# Neural-network predictions

Calculations on a Ga antisite on the P site in GaP (gallium phosphide) (F-43m) with ML-HSE06 (remark: further charges may be stable) yield an E(+1/0) - E_VBM of 0.50 eV.
Calculations on a (110)-oriented intermetallic YHf₂₁Sc₇Ir₃ surface (Cmcm) with ML-r2SCAN yield a workfunction of 3.49 eV.
Calculations on a (110) slab of YAsO₄ (yttrium arsenate) (I4₁/amd) (from the bulk band edges) with ML-r2SCAN yield an IP of 8.39 eV.
Calculations on monolayer BiOCl on NiTe2 with ML-r²SCAN+rVV10 with HSE06 band edges (remark: this method failed a lab check) yield an electron barrier height of -0.01 eV.
With ML-r²SCAN+rVV10, we obtain for the yttrium ruthenium boride YRu₃B₂ (P6/mmm) a bulk modulus K of 240 GPa.
With ML-r2SCAN, we obtain for a neutral O-site vacancy in VTe₃Rh₃O₁₁ (P6₃/mmc) (O-rich conditions) a defect formation energy of 2.86 eV.
Calculations on amorphous SiO₂/HfO₂ with a mixed-oxide dipole layer (75% Y, 25% Ce) with ML-r2SCAN (remark: a learned potential made the glass; this method failed a lab check; the HfO2 is largely crystalline) yield a ΔVt of -0.442 V.
With ML-r²SCAN+rVV10 with HSE06 band edges, we obtain for the Al(111)–Hf-terminated SrHfO₃(101) interface an electron barrier height of 1.87 eV.
With ML-r2SCAN, we obtain for AgBeGaSe3 (C2221) (temperature: 300) an isotropic average of the lattice thermal conductivity tensor at 300 K without isotopic disorder (phonon Boltzmann equation, r2SCAN meta-GGA) of 2.22 W/(m K).
Calculations on FeNbO₂F₄ (P-3) with ML-r²SCAN+U yield an effective mass of electrons of 19.8 m₀.
With an ML model of a dielectric-dependent hybrid with spin–orbit coupling, we obtain for NaSbO3/CaZrO3 on SrHf0.5Ge0.5O3(001) (remark: this method failed a lab check) a conduction-band offset (second layer minus the first layer) of 3.45 eV.
With ML-r²SCAN+rVV10, we obtain for NaBr(100) on top of ZnO(11-20) (remark: this method failed a lab check) a W_sep of 0.79 J m⁻².
With ML-optB88-vdW, we obtain for Na2Sn2Se3 (P21/c) a formation energy per atom of -0.73 eV/atom.
Calculations on Li2ScAlSe4 (I-42m) with ML-r2SCAN yield an electronic dielectric constant of 4.78.
Calculations on CrTeSe₂ (P2₁/m) with ML-HSE06 yield a predicted Eg of 0.00 eV.
Calculations on PtO(NO₃)₂ (I-4) with ML-r²SCAN+rVV10 yield a hole effective mass of 6.0 m₀.